formula & space group & system & theory & remark & (0/+) CTL below the CBM [eV] \\
\hline
SiC & P3m1 & As on Si's site & ML-r²SCAN with HSE06 band edges & further charges may be stable & 0.03 \\
cubic In$_{2}$S$_{3}$ & Ia-3 & S interstitial & ML-DD-RSH-CAM & further charges may be stable & 0.98 \\
Hg3ZnS4 & P-43m & N on S's site & ML-HSE06 & further charges may be stable & 0.59 \\
orthorhombic BaZn$_{2}$As$_{2}$ & Pnma & Si-on-Zn substitution & ML-r²SCAN with HSE06 band edges & further charges may be stable & 0.09 \\
monoclinic SrSn$_{5}$O$_{6}$ & C2/m & Sb-on-Sn substitution & ML-HSE06 & further charges may be stable & 0.26 \\
orthorhombic La$_{2}$O$_{3}$ & Pnma & N-on-O substitution & ML-r²SCAN with HSE06 band edges & further charges may be stable & 2.46 \\
cubic ScN & Fm-3m & H at an interstitial site & ML-HSE06 & further charges may be stable & 0.00 \\
monoclinic Si$_{2}$Se$_{3}$S & Cm & Cl-on-S substitution & ML-r²SCAN+rVV10 with HSE06 band edges & further charges may be stable & 1.51 \\
monoclinic LiBeN & P2$_{1}$/c & vanadium-on-Li substitution & ML-DD-RSH-CAM & further charges may be stable & 1.21 \\
CdSnAsP & I212121 & Sb on Sn's site & ML-HSE06 & further charges may be stable & 0.00 \\
CaAlTaO5 & C2/c & Co on Ta's site & ML-HSE06 & further charges may be stable & 4.67 \\
La3ONSe2 & C2/m & Se on N's site & ML-HSE06 & further charges may be stable & 0.01 \\
BaSr2As2 & P-3m1 & C on As's site & ML-r²SCAN+rVV10 with HSE06 band edges & further charges may be stable & 1.39 \\
triclinic BaTe$_{8}$ & P-1 & Sn-on-Te substitution & ML-HSE06 & further charges may be stable & 0.60 \\
rhombohedral Sr$_{6}$MgHf(BO$_{3}$)$_{6}$ & R-3 & Nb-on-Hf substitution & ML-HSE06 & further charges may be stable & 3.30 \\
trigonal Rb$_{4}$Hf$_{5}$O$_{12}$ & P-3 & O interstitial & ML-r²SCAN with HSE06 band edges & further charges may be stable & 4.76 \\
orthorhombic Na$_{2}$AuSb & Cmcm & Sr-on-Na substitution & ML-HSE06 & further charges may be stable & 0.01 \\
tetragonal MgCd$_{4}$S$_{5}$ & I-4 & Al-on-Cd substitution & ML-HSE06 & further charges may be stable & 0.04 \\
rhombohedral CoSnO$_{3}$ & R3c & Er-on-Sn substitution & ML-r²SCAN with HSE06 band edges & further charges may be stable; 4f levels left out & 2.33 \\
spinel Ti$_{3}$N$_{4}$ & - & Nb-on-Ti substitution & ML-r²SCAN with HSE06 band edges & further charges may be stable & 0.00 \\
LaGa3O6 & P-1 & Ga on La's site & ML-DD-RSH-CAM & further charges may be stable & 4.04 \\
orthorhombic Sr$_{5}$P$_{2}$O$_{2}$ & Ima2 & O vacancy & ML-HSE06 & further charges may be stable & 0.70 \\
Na2PtSe2 & Cmc21 & Pd on Se's site & ML-r²SCAN with HSE06 band edges & further charges may be stable & 1.53 \\
orthorhombic SrAl$_{4}$Te$_{7}$ & Pnma & Eu-on-Sr substitution & ML-r²SCAN with HSE06 band edges & further charges may be stable & 2.17 \\
hexagonal CaCuAs & P6$_{3}$/mmc & O-on-As substitution & ML-HSE06 & further charges may be stable & 0.49 \\
cubic MgHg$_{3}$Se$_{4}$ & P-43m & F-on-Se substitution & ML-HSE06 & further charges may be stable & 0.00 \\
orthorhombic Ga$_{2}$ScN$_{3}$ & Imm2 & Al-on-Sc substitution & ML-r²SCAN with HSE06 band edges & further charges may be stable & 3.19 \\
cubic WN$_{2}$ & Fd-3m & Ga-on-N substitution & ML-r²SCAN with HSE06 band edges & further charges may be stable & 0.11 \\
chalcopyrite BeGeAs$_{2}$ & - & As vacancy & ML-r²SCAN with HSE06 band edges & further charges may be stable & 1.10 \\
monoclinic SiS$_{2}$ & P2$_{1}$/c & Ti-on-Si substitution & ML-HSE06 & further charges may be stable & 3.94 \\
tetragonal GeF$_{4}$ & I4/mmm & F vacancy & ML-r²SCAN+rVV10 with HSE06 band edges & further charges may be stable & 2.13 \\
orthorhombic Ba$_{2}$SrAs$_{2}$ & Cmc2$_{1}$ & K-on-Ba substitution & ML-HSE06 & further charges may be stable & 1.58 \\